Output of a DFT surrogate for real and hypothetical materials (not first-principles results)

[ML-r2SCAN+rVV10 with HSE06 band edges] manganese thiophosphate [No. 14], sulfur monovacancy (remark: further charges may be stable): transition level above valence band (0/-1) = 2.55 eV
[ML-r2SCAN with HSE06 band edges] Mg2OS [No. 115], carbon incorporated on the oxygen sublattice (remark: further charges may be stable): transition level above valence band (0/-1) = 2.98 eV
[ML-r2SCAN with HSE06 band edges] Si3P4 [P-43m], Sb on P's site (remark: further charges may be stable): transition level above valence band (0/-1) = 1.20 eV
[ML-HSE06] AsSF [P21/m], Br on F's site (remark: further charges may be stable): transition level above valence band (0/-1) = 3.03 eV
[ML-HSE06] Mg2BiVO6 [No. 36], antisite bismuth on the magnesium sublattice (remark: further charges may be stable): transition level above valence band (0/-1) = 4.04 eV
[ML-r2SCAN with HSE06 band edges] Tl2Al2O(PO4)2 [No. 2], nitrogen incorporated on the oxygen sublattice (remark: further charges may be stable): transition level above valence band (0/-1) = 1.90 eV
[ML-HSE06] BiIrTe [P213], Ir vacancy (remark: further charges may be stable): transition level above valence band (0/-1) = 0.40 eV
[ML-HSE06] boron nitride [No. 216], beryllium incorporated on the boron sublattice (remark: further charges may be stable): transition level above valence band (0/-1) = 0.09 eV